Surrogate-model predictions

Li(110) on Ta2C(01−11) (anti-CdI2 structure) | ML-predicted r2SCAN+rVV10 (remark: this method has passed no lab check, and failed one on pairs that react) | work of separation (WoS) 2.1 J m⁻²
hexagonal NdGa2(0001) on a cubic MgS(100) substrate | ML-predicted r2SCAN+rVV10 (remark: this method failed a lab check: work of separation) | work of interfacial separation 1.1 J m⁻²
Pm-3m LaZn(110) on Fm-3m NdSb(100) | ML-predicted r2SCAN+rVV10 | work of interfacial separation 1.29 J m⁻²
F-43m InP(110) on Fddd Ag2SeO4(011) | ML-predicted r2SCAN+rVV10 | work of interfacial separation 1.14 J m⁻²
Pnma Ca2Si(100) on F-43m GaSb(111)B | ML-predicted r2SCAN+rVV10 | work of interfacial separation 1.51 J m⁻²
Ir(001) deposited on CaMoO4(001) (scheelite structure) | ML-predicted r2SCAN+rVV10 (remark: this method failed a lab check: a work of adhesion's change between two substrates) | work of separation (WoS) 1.18 J m⁻²
cubic Pd3Sn(111) on an antifluorite Na2O(111) substrate | ML-predicted r2SCAN+rVV10 (remark: this method failed a lab check: work of separation) | work of interfacial separation 0.6 J m⁻²
TiAl(101) deposited on B-terminated VB2(0001) (aluminium diboride structure) | ML-predicted r2SCAN+rVV10 (remark: this method has passed no lab check, and failed one on pairs that react) | work of separation (WoS) 4.87 J m⁻²